Surrogate-model predictions

Q: What does ML-estimated r2SCAN+rVV10 give for AlGaAs₂(001) [P4̄m2] [zincblende (100)] with a RuB₂(001) [Pmmn] overlayer (remark: this method failed a lab check: work of separation)?
A: The work of separation is 2.09 J/m².

Q: What does ML-estimated r2SCAN+rVV10 give for Mg₂SiO₄(010) [Pnma] with a TiSi(210) [Pnma] overlayer (remark: this method failed a lab check: work of separation)?
A: The work of separation is 1.54 J/m².

Q: What does ML-estimated r2SCAN+rVV10 give for ScTe(101̄3) [P6₃/mmc] with an YGa₂(0001) [P6/mmm] overlayer?
A: The work of separation is 1.92 J/m².

Q: What does ML-estimated r2SCAN+rVV10 give for CuAl₂(110) [I4/mcm] with a ThNi₂(0001) [P6/mmm] overlayer?
A: The work of separation is 4.16 J/m².

Task: estimate the ML-estimated r2SCAN+rVV10 result for I4/mcm Zr2Ni(110) on I4/mcm Ir3Si(101).
Answer: work of separation 5.68 J/m²

Task: estimate the ML-estimated r2SCAN+rVV10 result for Ni₂B(211) [I4/mcm] with an Ir₂P(110) [Fm3̄m] overlayer.
Answer: work of separation 3.93 J/m²

Q: What does ML-estimated r2SCAN+rVV10 give for BaSnO₃(110) [Pm3̄m] with a FeAs₂(001) [Pnnm] overlayer?
A: The work of separation is 1.56 J/m².

Task: estimate the ML-estimated r2SCAN+rVV10 result for SrMnO₃(111) [Pm3̄m] with a BaAl₂O₄(0001) [P6₃22] overlayer.
Answer: work of separation 2.06 J/m²

Task: estimate the ML-estimated r2SCAN+rVV10 result for Ta₄AlC₃(0001) [P6₃/mmc] with a LaPb₃(100) [Pm3̄m] overlayer.
Answer: work of separation 2.6 J/m²

Task: estimate the ML-estimated r2SCAN+rVV10 result for I4/m Zr5Te4(110) on Cmcm HfGe2(010).
Answer: work of separation 1.68 J/m²

Task: estimate the ML-estimated r2SCAN+rVV10 result for SrAl₄O₇(001) [C2/c] with a RbI(110) [Fm3̄m] overlayer.
Answer: work of separation 0.69 J/m²

Task: estimate the ML-estimated r2SCAN+rVV10 result for Ni(110) [Fm3̄m] with a DyH₂(110) [Fm3̄m] overlayer.
Answer: work of separation 2.69 J/m²